compound	symmetry	method	lowest plasma frequency [eV]
Mo5WV2	#139	ML-DFT (r2SCAN)	6.8